Machine-learning estimates, not calculations

NaHF₂ (01-12) on top of ThO₂ (111)
functional: ML-estimated r²SCAN+rVV10
work of interfacial separation: 0.63 J/m2